Machine-learning estimates, not calculations

1. monoclinic HfO2 (space group P21/c), Hf-site As next to Hf-site Cu: ML-predicted hybrid DFT (HSE06) (remark: shallow levels aren't counted) E(2-/-) - E_VBM 2.88 eV